Neither calculated nor measured, every value below is a machine-learned model's estimate of what the named method would find. Some random noise has been added.

The surrogate r2SCAN number for the interface segregation energy of PdGe on Si (111) with one aluminum atom in an interstitial position at the interface (remark: an idealized interface) is -2.23 eV.
For the segregation energy for the iron interstitial at an interface site in the ScB2 (relaxed from COD 1510831)/Si (001) stack (remark: an idealized interface), the surrogate r2SCAN value is -2.8 eV.
Surrogate r2SCAN predicts the minimum segregation energy (interface minus semiconductor interior, at the most favourable site) for an extra niobium atom between lattice sites at the buried interface of TiCu2Al (relaxed from COD 1541231)-covered Si (110) (remark: an idealized interface) to be -2.1 eV.
The surrogate r2SCAN result for the best-site segregation energy (interface minus semiconductor interior) of Ca5Si3 (relaxed from COD 1525743) on Ge (111) with interstitial sulfur at the interface (remark: an idealized interface) is about -3.7 eV.
The short answer is that the surrogate r2SCAN solute segregation energy (energy with the dopant at its preferred interface site less that with it in the semiconductor) for the Ge_Si substitutional defect at the interface that Si (111) forms with LaOs2 (remark: an idealized interface) is -0.2 eV.
The surrogate r2SCAN functional places the interfacial segregation energy for the Te_Si substitutional defect at the interface of WB on Si (110) (remark: an idealized interface) at -2.5 eV.
The surrogate r2SCAN result for the dopant segregation energy (best interface site relative to the semiconductor interior, negative if the interface is preferred) of the zinc interstitial at the buried interface of Mo-covered SiGe (110) (remark: an idealized interface) is -2.36 eV.
When an interstitial ruthenium atom at the interface of Si (001) with an overlayer of Hf5Ga3 (relaxed from COD 1523286) (remark: an idealized interface) is treated with surrogate r2SCAN, the segregation energy per atom (most stable interface position minus a position inside the semiconductor) is about -2.3 eV.
The surrogate r2SCAN best-site segregation energy for one zirconium atom in an interstitial position at the interface of Si (001) with an overlayer of a-Tb2O3 (remark: an idealized interface; a learned potential made the glass) is -2.9 eV.
